# Learned estimates of DFT results for known or invented materials (not simulated directly)

Crystal & Symmetry & Case & Method & Surface energy [J/m2] \\
\hline
Cd$_2$GeO$_4$ (cadmium orthogermanate) & No. 122 & (001) facet & ML-r²SCAN & 1.03 \\
MnBe2P2 & P-3m1 & (11-21) surface & ML-r²SCAN & 0.60 \\
Hf$_{11}$Cd$_2$N$_{11}$(100) slab & No. 63 & - & ML-r²SCAN & 1.30 \\
RuSr$_3$(211) slab & No. 136 & - & ML-r²SCAN+rVV10 & 0.54 \\
Ti$_3$ZnGa(010) slab & No. 63 & - & ML-r²SCAN+rVV10 & 2.06 \\
WHf$_3$N$_4$(20$\bar{2}$1) slab & No. 186 & - & ML-PBEsol & 2.27 \\
MgAlGeH(11$\bar{2}$0) slab & No. 156 & - & ML-r²SCAN+rVV10 & 0.96 \\
SrAgScSe$_3$(221) slab & No. 62 & - & ML-r²SCAN & 0.53 \\
IrMo2 & P-3m1 & (0001) surface & ML-r²SCAN+rVV10 & 3.02 \\
KTiCd$_5$(001) slab & No. 129 & - & ML-r²SCAN & 0.27 \\
Pr4Cu3Bi8 & P-4m2 & (112) surface & ML-r²SCAN & 0.71 \\
Sr2SnGe & Amm2 & (013) surface & ML-r²SCAN & 0.57 \\
NaSmS$_2$(10$\bar{1}$4) slab & No. 166 & - & ML-r²SCAN & 0.48 \\
CaSiW2O9 & R3c & (0001) surface & ML-r²SCAN & 0.70 \\
Sr$_2$AuSe$_2$(001) slab & No. 139 & - & ML-r²SCAN & 0.34 \\
Nd2AgP2O & C2/m & (100) surface & ML-r²SCAN & 0.88 \\